Q: What does ML-DFT-r2SCAN give for AgRb<sub>2</sub>PS<sub>4</sub> in Pmn2<sub>1</sub>?
A: The hole mass is 1.74 m_e.